Estimates for ideal, clean interfaces

crystal & method & remark & result \\
\hline
Ca(001) on Y2Si2O7(110) (thortveitite structure) & estimated r2SCAN+rVV10 & this method failed a lab check: a work of adhesion's change between two substrates & interfacial cleavage energy 1 J m-2 \\
Fm-3m Pt(111) on P4132 Nb3Al2C(100) & estimated r2SCAN+rVV10 & - & work of separation (WoS) 4.9 J m-2 \\
P-6m2 TaN(11-20) on R3c BiFeO3(11-20) & estimated r2SCAN+rVV10 & this method failed a lab check: work of separation & work of separation (WoS) 3.1 J m-2 \\
Pb(100) grown on BaSnO3(110) & estimated r2SCAN+rVV10 & this method failed a lab check: work of separation & work of separation (WoS) 0.9 J m-2 \\